Provenance: each value below was estimated by a machine-learned model emulating the named method, and none was calculated or measured. Some random noise has been added.

In the estimated HSE06 description of one Re atom in place of a host Si atom in the first coordination shell of the Ag_Ge substitutional defect in SiGe, ordered as zinc blende (the real alloy is random) (remark: all defects neutral), the pair binding energy is about 1.1 eV.
We report the estimated HSE06 capture energy (drop in energy on adding one neutral interstitial to the neutral cluster) for the defect in Ge (Fd-3m) made by adding an interstitial S atom to a complex of one vacancy and three In on adjoining lattice sites as about 4.0 eV.
The short answer is that the estimated HSE06 pair binding strength (energy by which the neutral pair lies below its separate neutral constituents) for a complex of substitutional Sr on the Si site and a monovacancy at nearest-neighbour separation in silicon is about 2.8 eV.
For a system consisting of an overlayer of Pd(001) on rutile-type RuO2(100) with 0.27 ML of O at the buried interface (remark: this method has passed no lab check, and failed one on pairs that react), the estimated r2SCAN+rVV10 relaxed work of separation is about 1.92 J/m2.
In this work, the bulk-to-interface transfer energy (dopant energy at the best interface site minus that in the semiconductor) for a single Nb interstitial at the buried interface of Ta-covered Si(110) (remark: an idealized interface) at the estimated r2SCAN level is -2.7 eV.
Q: What is the estimated r2SCAN+rVV10 separation energy per unit area (after relaxation, impurity kept on the side that minimizes the energy) for a film of In(101) on N-ended tungsten carbide-type TaN(0001) with an amount of H equivalent to 1 ML at the interface (remark: this method has passed no lab check, and failed one on pairs that react)? A: 0.3 J/m².
With the estimated r2SCAN+rVV10 functional, the relaxed work of adhesion for an overlayer of Os(0001) on BeO(11-20) (wurtzite structure) with Cl at a coverage of 0.58 ML at the buried interface (remark: this method failed a lab check: a work of adhesion's change between two substrates) works out to about 0.27 J/m2.
With estimated r2SCAN, the energy of segregation (dopant at the optimal interface site minus dopant in the semiconductor) for an interstitial Fe atom placed at the Cd-on-SiGe(110) interface (remark: an idealized interface) is -1.1 eV.
According to estimated r2SCAN+rVV10, the relaxed adhesion energy (work per area to split the interface, minimized over which surface keeps the impurity) for Ta(110)/Ti2N(111) (anti-rutile structure) with a sheet density of 7.8e14 Cr atoms per cm² between film and substrate (remark: this method has passed no lab check, and failed one on pairs that react) equals about 3.39 J/m2.
